Properties predicted by machine learning for real and hypothetical materials (not first-principles results)

According to an ML model of the study of a defect (r2SCAN, against HSE06's band edges), a ruthenium substitutional on aluminum in aluminium nitride (space group P6₃mc, hexagonal) (remark: further charges may be stable) has a defect's formation energy in mid-gap, under the growth that favours it of 4.52 eV.

According to ML-r2SCAN with HSE06 band edges, a lithium substitutional on strontium in Sr₂CaBN₃ (space group P4/mmm, tetragonal) (in the growth that favours it most) (remark: further charges may be stable) has a formation energy with Fermi level in mid gap of 0.96 eV.